Estimates for ideal, clean interfaces

| Crystal | Method | Remark | Result |
|---|---|---|---|
| Pm-3m TmAu(111) on P4/nmm Ta2Se(001) | ML-r²SCAN+rVV10 | - | ideal work of separation (W<sub>sep</sub>) 1.3 J/m2 |
| perovskite Ti<sub>3</sub>AlN(110) covered by orthorhombic VB(010) | ML-r²SCAN+rVV10 | - | ideal work of separation (W<sub>sep</sub>) 5.4 J/m2 |
| orthorhombic Nb<sub>2</sub>B<sub>3</sub>(010) covered by tetragonal Mo<sub>2</sub>N(001) | ML-r²SCAN+rVV10 | - | ideal work of separation (W<sub>sep</sub>) 3.9 J/m2 |
| hexagonal PbI<sub>2</sub>(0001) covered by cubic Co<sub>2</sub>MnSi(110) | ML-r²SCAN+rVV10 | this method failed a lab check: work of separation | ideal work of separation (W<sub>sep</sub>) 0.5 J/m2 |
| BaF<sub>2</sub>(110) (fluorite type)/Li(110) interface | ML-r²SCAN+rVV10 | this method failed a lab check: a work of adhesion's change between two substrates | separation work 0.6 J/m2 |
| tetragonal Cu<sub>2</sub>HgSiTe<sub>4</sub>(110) covered by tetragonal GeO<sub>2</sub>(100) | ML-r²SCAN+rVV10 | - | ideal work of separation (W<sub>sep</sub>) 0.4 J/m2 |
| α-GaF<sub>3</sub>(11-20) covered by monoclinic BiSe<sub>2</sub>(10-1) | ML-r²SCAN+rVV10 | - | ideal work of separation (W<sub>sep</sub>) 0.6 J/m2 |
| C54 RuAl<sub>2</sub>(111) covered by tetragonal SnO<sub>2</sub>(110) | ML-r²SCAN+rVV10 | - | ideal work of separation (W<sub>sep</sub>) 2.5 J/m2 |